A fitted model's guesses for possibly hypothetical materials (not calculations).

Calculations on Na2Ca9Ni6O22 in P1 with ML-r²SCAN yield a shear modulus G of 58 GPa.

With ML-r²SCAN+rVV10, we obtain for Cs5Ba3GeP7 in Pnma a shear modulus G of 14.0 GPa.

With ML-r²SCAN, we obtain for Sc2WRe5N12 in Amm2 a shear modulus G of 131 GPa.

Calculations on SnSc3 in Pm-3m with ML-r²SCAN+rVV10 yield a shear modulus G of 45.6 GPa.